Surrogate-model predictions

| crystal | method | remark | ideal work of separation [J m-2] |
|---|---|---|---|
| Fm-3m Ir2P(100) on Pm-3m VRh3(100) | ML-predicted r²SCAN+rVV10 | - | 7.49 |
| monoclinic Al2O3 (100) on a Na2Se (111) substrate | ML-predicted r²SCAN+rVV10 | - | 0.32 |
| Mo2B (001) on a Ni3S2 (10-11) substrate | ML-predicted r²SCAN+rVV10 | - | 3.87 |
| Y2C (0001) on a Ta2GaC (0001) substrate | ML-predicted r²SCAN+rVV10 | - | 3.22 |
| Ba(110) on Al-ended Ta2AlC(0001) (211 MAX structure) | ML-predicted r²SCAN+rVV10 | this method has passed no lab check, and failed one on pairs that react | 1.75 |
| Pm-3m CsAu(110) on Fd-3m CoAl2O4(110) | ML-predicted r²SCAN+rVV10 | - | 0.76 |
| ScTe (10-10) on a Co2MnSi (111) substrate | ML-predicted r²SCAN+rVV10 | - | 2.05 |
| MoP (10-11) on a LiO (0001) substrate | ML-predicted r²SCAN+rVV10 | this method failed a lab check: work of separation | 0.86 |
| Cr (110) on a TiN (100) substrate | ML-predicted r²SCAN+rVV10 | - | 2.64 |
| Hf2S (0001) on a Pd7Se2 (001) substrate | ML-predicted r²SCAN+rVV10 | - | 4.3 |
| P6222 TaGe2(10-11) on P41212 TeO2(100) | ML-predicted r²SCAN+rVV10 | this method failed a lab check: work of separation | 1.04 |
| P63/mmc Tm(10-11) on Pnma YF3(010) | ML-predicted r²SCAN+rVV10 | this method failed a lab check: work of separation | 1.22 |
| Cmcm BaPd(010) on I4/mmm BaO2(110) | ML-predicted r²SCAN+rVV10 | this method failed a lab check: work of separation | 0.49 |
| YPt2 (111) on a ZnO2H2 (010) substrate | ML-predicted r²SCAN+rVV10 | this method failed a lab check: work of separation | 2.37 |
| P6/mmm SrAg5(11-21) on Pnma SrCaSn(100) | ML-predicted r²SCAN+rVV10 | this method failed a lab check: work of separation | 1.24 |
| GeSb2Te4 (0001) on a Li3P (10-10) substrate | ML-predicted r²SCAN+rVV10 | - | 0.4 |
| Fm-3m Pd(100) on Pna21 CdP2(010) | ML-predicted r²SCAN+rVV10 | this method failed a lab check: work of separation | 2.77 |
| A15 W (100) on a MgAu (110) substrate | ML-predicted r²SCAN+rVV10 | - | 3.14 |
| interface between Nb (110) and Al-terminated γ-LiAlO2-type LiAlO2 (101) | ML-predicted r²SCAN+rVV10 | this method failed a lab check: a work of adhesion's change between two substrates | 2.07 |
| InGaO3 (0001) on a PbS (110) substrate | ML-predicted r²SCAN+rVV10 | - | 0.62 |
| Mo2B (211) on a CsAu (110) substrate | ML-predicted r²SCAN+rVV10 | this method failed a lab check: work of separation | 1.26 |
| LaSb (100) on an YNiSb (110) substrate | ML-predicted r²SCAN+rVV10 | this method failed a lab check: work of separation | 1.32 |
| I4/m Zr5Te4(110) on Pnma TiB(101) | ML-predicted r²SCAN+rVV10 | - | 2.06 |
| Dy2O2Te (103) on a Bi2O2Te (103) substrate | ML-predicted r²SCAN+rVV10 | - | 1.3 |
| P-3m1 TiSe2(0001) on Pmmn Ag3Sn(001) | ML-predicted r²SCAN+rVV10 | - | 0.69 |
| Al (100) on a CaGeN2 (001) substrate | ML-predicted r²SCAN+rVV10 | this method failed a lab check: work of separation | 2.15 |
| interface between Ag (111) and W-terminated CuAl2-type W2B (001) | ML-predicted r²SCAN+rVV10 | this method has passed no lab check, and failed one on pairs that react | 3.35 |
| I4/mmm SrGa4(101) on Fm-3m YH2(110) | ML-predicted r²SCAN+rVV10 | - | 1.59 |
| Fd-3m YPt2(111) on P63/mmc Ti(0001) | ML-predicted r²SCAN+rVV10 | - | 4.83 |
| RuAl(110) on LiCl(001) (rock salt structure) | ML-predicted r²SCAN+rVV10 | this method failed a lab check: a work of adhesion's change between two substrates | 0.47 |
| PtSi (011) on an Ag2SO4 (001) substrate | ML-predicted r²SCAN+rVV10 | this method failed a lab check: work of separation | 1.67 |
| I4/mmm ZrH2(101) on F-43m ZnTe(110) | ML-predicted r²SCAN+rVV10 | this method failed a lab check: work of separation | 0.92 |